* HfO2(331) surface (Fm-3m), from the bulk band edges: ML-r²SCAN ionization potential (IP) 6.2 eV
* MgCd3S4(001) surface (I-42m), from the bulk band edges: ML-HSE06 ionization potential (IP) 6.4 eV
* Y2V2Cd4Bi2O15(31-3) surface (Cm), from the bulk band edges: ML-r²SCAN ionization potential (IP) 6.4 eV
* SrCd2Se3 (Cc), (010) surface, from the bulk band edges: ML-HSE06 ionization potential (IP) 5.9 eV
* Cd2OTe(101) surface (I-42d), from the bulk band edges: ML-HSE06 ionization potential (IP) 5.7 eV
* Y3O3(OH)Se(01-12) surface (R-3m), from the bulk band edges: ML-r²SCAN ionization potential (IP) 4.5 eV
* Rb2NaRh(CN)6(001) surface (P21/c), from the bulk band edges: ML-HSE06 ionization potential (IP) 8.2 eV
* YLuFe3O8 (P21/c), (11-1) surface, from the bulk band edges: ML-r²SCAN ionization potential (IP) 5.7 eV